# Values estimated by a neural network for materials that may not exist (not simulated directly)

crystal & symmetry & method & Poisson's ratio ν \\
\hline
monoclinic Sr₂Ag & #12 & ML-r2SCAN+rVV10 & 0.28 \\
tetragonal CdMoTeO₆ & #113 & ML-r2SCAN+rVV10 & 0.31 \\
triclinic Na₃ThSc₂B₆As₃O₂₃ & #2 & ML-DFT (r2SCAN) & 0.28 \\
Mg3Ir2Ga3 & P-62m & ML-DFT (r2SCAN) & 0.33 \\
orthorhombic F₄Cu₂B₃ & #38 & ML-DFT (r2SCAN) & 0.31 \\
trigonal Zr₂NbRh₃Au₃ & #164 & ML-DFT (r2SCAN) & 0.39 \\
triclinic ScIn₅Te₂Pt₈ & #2 & ML-r2SCAN+rVV10 & 0.34 \\
triclinic GaCo₂PbF₁₁ & #2 & ML-r2SCAN+rVV10 & 0.23 \\
tetragonal MnIn₇CoSiRh₂C & #123 & ML-DFT (r2SCAN) & 0.30 \\
hexagonal Ti₂CuIn₃ & #194 & ML-DFT (r2SCAN) & 0.27 \\
monoclinic La₄GaYSe₂ & #15 & ML-r2SCAN+rVV10 & 0.29 \\
Mg3Pd2Mn7 & R-3m & ML-DFT (r2SCAN) & 0.25 \\
SrCo2Ga2 & I4/mmm & ML-DFT (r2SCAN) & 0.22 \\
Ba2YCO6 & P21/c & ML-DFT (r2SCAN) & 0.31 \\
cubic GdY₅Zr₄Al₁₅Rh₅ & #216 & ML-DFT (r2SCAN) & 0.25 \\
tetragonal TaCo₂Cu & #123 & ML-DFT (r2SCAN) & 0.28 \\